Please note that all values here are machine-learned estimates of the indicated method's results, not actual calculations or measurements. Some random noise has been added.

If ML-predicted r2SCAN+rVV10 is used for the Na(110)/B-terminated aluminium diboride-type TiB₂(0001) stack with H impurities at 7.0e14 cm⁻² between the layers (remark: this method has passed no lab check, and failed one on pairs that react), the resulting relaxed interfacial work of separation is 2.0 J m-2.
The ML-predicted HSE06 hybrid DFT value of the association energy for neutral defects (positive means attraction) for Zr in an interstitial position complexed with Fe in an interstitial position in zinc-blende SiGe (F-43m, ordered alloy structure) is 1.4 eV.
ML-predicted HSE06 hybrid DFT puts the binding energy (positive if they attract) (between neutral defects) for Te on O's site next to interstitial Ag in cubic Sc2O3 (Ia-3) at about 0.9 eV.
For the interstitial trapping energy of the defect in diamond cubic Si (Fd-3m, No. 227) made by adding one Co atom in an interstitial position to a cluster of four Te substituted next to a vacancy (remark: all defects neutral), ML-predicted HSE06 hybrid DFT yields about 0.7 eV.
The ML-predicted r2SCAN meta-GGA result for the segregation energy (negative when the best interface site is more stable than a site inside the semiconductor) of the S interstitial sitting between the Re₂P (relaxed from COD 9009204) film and the Si(001) surface (remark: an idealized interface) is -2.22 eV.
Using ML-predicted HSE06 hybrid DFT, we find that the interstitial detachment energy (cost of moving the added interstitial far from the cluster, all species neutral) for a complex of one vacancy and four N on adjoining lattice sites in diamond-cubic germanium (Fd-3m) after capturing interstitial Ni is about 0.83 eV.
With the ML-predicted r2SCAN meta-GGA functional, the best-site segregation energy (interface minus semiconductor interior) for Sn substituting for Si in the interfacial region of WN/Si(110) (remark: an idealized interface) works out to -0.4 eV.
Next is the 1NN complex of the Fe adatom with the Na adatom in 1L-MoS₂, where ML-predicted HSE06 hybrid DFT puts the binding energy (energy released when two neutral defects form a neutral pair) at 1.3 eV.
Within the ML-predicted HSE06 hybrid DFT approximation, the binding energy (neutral defects, > 0 is attractive) for the V$_{\mathrm{Si}}$-Na$_{\mathrm{Si}}$ associate in zinc blende silicon carbide takes the value 2.67 eV.
For the Al interstitial at an interface site in the PdSi/Si(110) stack (remark: an idealized interface), the segregation energy per dopant atom at the ML-predicted r2SCAN meta-GGA level of theory is -2.0 eV.
